Estimates from a network trained on simulations

In0.5Ga0.5As0.5625P0.4375–GaAs heterointerface, coherently strained to (001)-oriented AlP0.0625Sb0.9375; ML-HSE06+SOC (remark: this method failed a lab check); conduction band offset (second layer relative to the first layer): -0.07 eV
Hg1 Rb4 S3(10-1) slab (Cc, no. 9), from the bulk band edges; ML-r2SCAN meta-GGA; valence band maximum below the vacuum level: 3.32 eV